Rough figures, taken from calculations and perturbed at random.

We report the approximate r2SCAN substitutional impurity energy in the seventh atomic plane of germanium, referenced to the principal interface site for GaAs on Ge(001) with C incorporated on Ge sites at the interface (impurity sheet density 1.55×10¹⁴ cm⁻²) as about 0.35 eV.
Within the approximate HSE06 approximation, the interstitial site energy in the bulk-like region of In₀.₅Ga₀.₅As, referenced to the main interfacial site for Cl as an interstitial at the interface of In0.5Al0.5As on In0.5Ga0.5As(001) (1.44×10¹⁴ per cm²) takes the value about 0.1 eV.
The approximate r2SCAN result for the relative energy (Ge site in bulk-like Si₀.₅Ge₀.₅ vs. main interface site) of Ga in place of Ge or Si at the interface of Si0.5Ge0.5 on Si(001) (1.69×10¹⁴ per cm²) (remark: the alloy is an ordered stand-in) is 0.0 eV.
Density functional theory with approximate r2SCAN puts the dopant energy on the Si lattice site in the second Si atomic layer from the interface, relative to the primary interface site for the Si₀.₇₅Ge₀.₂₅/Si(001) heterostructure with an interfacial Ge or Si atom replaced by N (impurity sheet density 1.69×10¹⁴ cm⁻²) (remark: another sort of site lies lower; the alloy is an ordered stand-in; a nearly equal site gives another shift) at 0.07 eV.
Going by approximate r2SCAN, the E(Ga site, 2nd In₀.₅Ga₀.₅As atomic layer) − E(main interface site) for Sn in place of Ga or In at the interface of In0.5Ga0.5As on InP(001) (1.43×10¹⁴ per cm²) should be about 0.00 eV.
Our approximate r2SCAN estimate of the energy at the substitutional site in the third Si atomic layer relative to the main interface site for the Si₀.₅Ge₀.₅/Si(001) heterostructure with an interfacial Ge or Si atom replaced by B (impurity sheet density 1.69×10¹⁴ cm⁻²) (remark: the alloy is an ordered stand-in) is 0.12 eV.
As for iron substituted for aluminum or gallium at the interface between AlAs and the GaAs(001) substrate (impurity sheet density 1.56×10¹⁴ cm⁻²), the relative energy (Al site in bulk-like AlAs vs. main interface site) with approximate r2SCAN comes out at 0.03 eV.
